Surrogate-model predictions

1. diamond cubic Si (Fd-3m), Sn on Si's site next to Ta on Si's site: estimated DFT-HSE06 complex binding energy (isolated defects minus complex) for Fermi energy at mid-gap 0.15 eV
2. beta-Si<sub>3</sub>N<sub>4</sub> (No. 176), sodium atom occupying a silicon lattice site adjacent to an oxygen interstitial defect: estimated DFT-HSE06 complex binding energy (isolated defects minus complex) for (Na<sub>Si</sub>-O<sub>i</sub>)′′′ from Na<sub>Si</sub>′′′ + O<sub>i</sub><sup>×</sup> 1.17 eV
3. corundum Al<sub>2</sub>O<sub>3</sub>, vacancy-assisted diffusion of substitutional arsenic on aluminum sites, q=-1: ML-estimated DFT-HSE06 migration barrier 2.6 eV
4. 4H-SiC, phosphorus atom occupying a silicon lattice site adjacent to a lithium interstitial defect: surrogate DFT-HSE06 complex binding energy (isolated defects minus complex) for (P<sub>Si</sub>-Li<sub>i</sub>)<sup>×</sup> from P<sub>Si</sub><sup>•</sup> + Li<sub>i</sub>′ 0.97 eV
5. InGaZnO4 (P2/m), Na on Ga's site next to Sn on In's site, an ordered alloy: ML-estimated DFT-HSE06 complex binding energy (isolated defects minus complex) for (Na<sub>Ga</sub>-Sn<sub>In</sub>)<sup>×</sup> from Na<sub>Ga</sub>′ + Sn<sub>In</sub><sup>•</sup> 0.45 eV
6. alpha-quartz GeO2 (P3121), S on O's site next to interstitial O: estimated DFT-HSE06 complex binding energy (isolated defects minus complex) for neutral defects 1.73 eV
7. fluorite-type NiSi<sub>2</sub>, vacancy-assisted diffusion of substitutional silver on nickel sites: ML-predicted DFT-r2SCAN migration barrier 3.45 eV
8. wurtzite BeO (No. 186), germanium atom occupying a beryllium lattice site adjacent to a germanium atom occupying a beryllium lattice site: estimated DFT-HSE06 complex binding energy (isolated defects minus complex) for Fermi energy at mid-gap -0.45 eV
9. monoclinic Ga<sub>2</sub>O<sub>3</sub>, copper atom occupying a gallium lattice site adjacent to an indium atom occupying a gallium lattice site: ML-estimated DFT-HSE06 (remark: shallow levels aren't counted) trap level E<sub>t</sub> − E<sub>v</sub> (2+/+) 0.18 eV
10. wurtzite AlN, carbon atom occupying an aluminum lattice site adjacent to a silicon atom occupying an aluminum lattice site: surrogate DFT-HSE06 (remark: shallow levels aren't counted) trap level E<sub>t</sub> − E<sub>v</sub> (2+/+) 3.39 eV
11. m-HfO<sub>2</sub>, barium atom occupying a hafnium lattice site adjacent to a carbon atom occupying a hafnium lattice site: estimated DFT-HSE06 (remark: shallow levels aren't counted) trap level E<sub>t</sub> − E<sub>v</sub> (4-/6-) 5.55 eV
12. 3C-GaP, strontium atom occupying a gallium lattice site adjacent to a cobalt interstitial defect: estimated DFT-HSE06 (remark: shallow levels aren't counted) trap level E<sub>t</sub> − E<sub>v</sub> (0/-) 2.22 eV
13. rhombohedral LaAlO3 (R-3c), Sn on Al's site next to interstitial vanadium (V, which isn't a vacancy): ML-predicted DFT-HSE06 (remark: shallow levels aren't counted) trap level E<sub>t</sub> − E<sub>v</sub> (3+/2+) 3.18 eV
14. zincite (ZnO), cobalt interstitial defect adjacent to a lithium interstitial defect: estimated DFT-HSE06 (remark: shallow levels aren't counted) trap level E<sub>t</sub> − E<sub>v</sub> (3+/2+) 0.8 eV
15. hafnon (HfSiO<sub>4</sub>), oxygen antisite on the silicon site adjacent to a tin atom occupying a silicon lattice site: surrogate DFT-HSE06 complex binding energy (isolated defects minus complex) for (O<sub>Si</sub>-Sn<sub>Si</sub>)<sup>•</sup> from O<sub>Si</sub><sup>•</sup> + Sn<sub>Si</sub><sup>×</sup> 0.36 eV
16. rutile TiO2 (P42/mnm), Nb on Ti's site next to Sc on Ti's site: ML-DFT-HSE06 complex binding energy (isolated defects minus complex) for neutral defects 2.9 eV
17. fcc Rh, vacancy-assisted diffusion of substitutional carbon on rhodium sites: ML-DFT-r2SCAN migration barrier 1.18 eV
18. bixbyite In<sub>2</sub>O<sub>3</sub>, silicon atom occupying an indium lattice site adjacent to a chlorine interstitial defect: ML-predicted DFT-HSE06 complex binding energy (isolated defects minus complex) for (Si<sub>In</sub>-Cl<sub>i</sub>)<sup>••</sup> from Si<sub>In</sub><sup>•</sup> + Cl<sub>i</sub><sup>•</sup> 0.3 eV
19. zinc-blende GaAs (F-43m), interstitial Co next to interstitial H: ML-DFT-HSE06 complex binding energy (isolated defects minus complex) for neutral defects 1.75 eV
20. quartz (SiO<sub>2</sub>) (No. 154), aluminum atom occupying a silicon lattice site adjacent to a silicon vacancy: ML-estimated DFT-HSE06 complex binding energy (isolated defects minus complex) for neutral defects 1.82 eV
21. diamond-cubic Ge (No. 227), substitutional palladium dopant adjacent to a substitutional platinum dopant: ML-DFT-HSE06 (remark: shallow levels aren't counted) trap level E<sub>t</sub> − E<sub>v</sub> (-/2-) 0.58 eV
22. α-CaF<sub>2</sub>, indium atom occupying a calcium lattice site adjacent to a selenium atom occupying a fluorine lattice site: ML-DFT-HSE06 complex binding energy (isolated defects minus complex) for (In<sub>Ca</sub>-Se<sub>F</sub>)<sup>•</sup> from In<sub>Ca</sub><sup>•</sup> + Se<sub>F</sub><sup>×</sup> 0.79 eV
23. C-type Y<sub>2</sub>O<sub>3</sub>, zinc atom occupying an yttrium lattice site adjacent to a beryllium interstitial defect: ML-DFT-HSE06 complex binding energy (isolated defects minus complex) for (Zn<sub>Y</sub>-Be<sub>i</sub>)′ from Zn<sub>Y</sub>′ + Be<sub>i</sub><sup>×</sup> 1.3 eV
24. B3 AlAs, oxygen atom occupying an arsenic lattice site adjacent to a tungsten atom occupying an aluminum lattice site: estimated DFT-HSE06 complex binding energy (isolated defects minus complex) for (O<sub>As</sub>-W<sub>Al</sub>)′ from O<sub>As</sub>′ + W<sub>Al</sub><sup>×</sup> 1.25 eV